ML-r2SCAN gives the (001) surface of Sr2Hf3PaI3N6 in Pmmn an ionization energy of 5.6 eV.

ML-r²SCAN and r²SCAN+rVV10 predicts that tetragonal CdSe2 in I4122, no. 98 has a static permittivity of 14.

an ML model of a dielectric-dependent hybrid + SOC predicts that the SrZr0.5Sn0.5O3/KNbO3 interface, (001) orientation, at the in-plane lattice constant of PbSnO3 (remark: this method failed a lab check) has a hole barrier from the first layer into the second of -0.8 eV.

an ML model of a dielectric-dependent hybrid + SOC predicts that AgSbO3/Ba0.5Pb0.5SnO3 on SrTiO3(001) (remark: this method failed a lab check) has an electron barrier from the first layer into the second of 1.8 eV.